Output of a DFT surrogate (not calculations):

Ga4SnSe7 (space group Pmn21) by ML-r2SCAN+rVV10 -> electron mass parallel to the c-axis 0.68 m_0
YAlTe3 (space group Pnma) by ML-r2SCAN+rVV10 -> electron mass parallel to the c-axis 1.28 m_0
Mg2ScMoO6 (space group P1) by ML-r2SCAN+U -> electron mass parallel to the c-axis 3.3 m_0
Ho3Mg6CuGeSe10S3 (space group P-1) by ML-r2SCAN -> electron mass parallel to the c-axis 0.48 m_0
Gd2MoO6 (space group I41/acd) by ML-r2SCAN+U -> electron mass parallel to the c-axis 5.5 m_0
Rb2Te2O5 (space group Ima2) by ML-r2SCAN+rVV10 -> electron mass parallel to the c-axis 0.91 m_0
Cs2CaI4 (space group I4/mmm) by ML-r2SCAN+rVV10 -> electron mass parallel to the c-axis 1.00 m_0
AgPtIO6 (space group P-31c) by ML-r2SCAN -> electron mass parallel to the c-axis 0.69 m_0
K2MnZr2S6 (space group C2/m) by ML-r2SCAN+rVV10 -> electron mass parallel to the c-axis 4.7 m_0
RbLiO (space group Cmce) by ML-r2SCAN -> electron mass parallel to the c-axis 0.42 m_0
AlP2RuAu2O10 (space group C2/m) by ML-r2SCAN -> electron mass parallel to the c-axis 5.2 m_0
Ti3Mn2Se4S4 (space group C2/m) by ML-r2SCAN+rVV10 -> electron mass parallel to the c-axis 1.65 m_0
AgSF5 (space group Cmmm) by ML-r2SCAN+rVV10 -> electron mass parallel to the c-axis 1.36 m_0
ordered Mg2Sn0.5Ge0.5 (space group R-3m) by ML-r2SCAN -> electron mass parallel to the c-axis 0.40 m_0
BiCuTe2 (space group Pnma) by ML-r2SCAN+rVV10 -> electron mass parallel to the c-axis 0.82 m_0
BaCaAg2Sb2 (space group P-3m1) by ML-r2SCAN -> electron mass parallel to the c-axis 1.26 m_0